Machine-learning estimates, not calculations

gallium arsenide, S-Sr pair (S(As)–Sr(Ga)) | ML-estimated hybrid DFT (HSE06) | binding energy E_b (positive = bound) for S(As)• + Sr(Ga)′ → (S(As)-Sr(Ga))×: 0.88 eV
silicon, C-Fe pair (C(i)–Fe(i)) | surrogate hybrid DFT (HSE06) | binding energy E_b (positive = bound) for C(i)′ + Fe(i)× → (C(i)-Fe(i))′: 1.47 eV
4H-SiC (space group P63mc), Au on Si's site next to P on C's site | ML-estimated hybrid DFT (HSE06) | binding energy E_b (positive = bound) for neutral pair from neutral constituents: 3.43 eV
gallium nitride, Al-Y pair (Al(Ga)–Y(Ga)) | ML-hybrid DFT (HSE06) | binding energy E_b (positive = bound) for Fermi level at the conduction band minimum: 0.03 eV
alpha-alumina, F-Li pair (F(i)–Li(i)) | ML-predicted hybrid DFT (HSE06) | binding energy E_b (positive = bound) for neutral pair from neutral constituents: 7.07 eV
HfZrO4 (space group Pc), B on Zr's site next to F on O's site, an ordered alloy | ML-hybrid DFT (HSE06) | binding energy E_b (positive = bound) for B(Zr)× + F(O)• → (B(Zr)-F(O))•: 0.56 eV
β-gallium oxide, Cl-Lu pair (Cl(O)–Lu(Ga)) | estimated hybrid DFT (HSE06) | binding energy E_b (positive = bound) for Cl(O)• + Lu(Ga)× → (Cl(O)-Lu(Ga))•: -0.18 eV
monoclinic hafnium oxide (space group No. 14), Na-O pair (Na(Hf)–O(i)) | ML-hybrid DFT (HSE06) | binding energy E_b (positive = bound) for Na(Hf)′′′ + O(i)′′ → (Na(Hf)-O(i))′′′′′: -0.66 eV
aluminum nitride, As-S pair (As(N)–S(N)) | surrogate hybrid DFT (HSE06) | binding energy E_b (positive = bound) for Fermi level in the middle of the gap: -0.03 eV
alpha-quartz silica, Na-O pair (Na(Si)–O(i)) | estimated hybrid DFT (HSE06) | binding energy E_b (positive = bound) for Fermi level in the middle of the gap: 2.24 eV
rutile GeO2 (space group P42/mnm), Mg on Ge's site next to interstitial H | ML-estimated hybrid DFT (HSE06) | binding energy E_b (positive = bound) for Mg(Ge)× + H(i)• → (Mg(Ge)-H(i))•: 0.73 eV
bixbyite indium oxide, C-Mo pair (C(In)–Mo(In)) | surrogate hybrid DFT (HSE06) | binding energy E_b (positive = bound) for C(In)• + Mo(In)•• → (C(In)-Mo(In))•••: 0.34 eV
zincblende zinc sulfide (space group No. 216), Ba-Be pair (Ba(Zn)–Be(Zn)) | estimated hybrid DFT (HSE06) | binding energy E_b (positive = bound) for Fermi level in the middle of the gap: 0.41 eV
C (space group Fd-3m), O on C's site next to interstitial Cu | ML-estimated hybrid DFT (HSE06) | binding energy E_b (positive = bound) for O(C)× + Cu(i)• → (O(C)-Cu(i))•: 1.99 eV
2H-tungsten diselenide, Ba-Ge pair (Ba(W)–Ge(W)) | estimated hybrid DFT (HSE06) | binding energy E_b (positive = bound) for Ba(W)× + Ge(W)× → (Ba(W)-Ge(W))×: 0.95 eV
zinc oxide, Ba-F pair (Ba(Zn)–F(O)) | surrogate hybrid DFT (HSE06) | binding energy E_b (positive = bound) for neutral pair from neutral constituents: 0.37 eV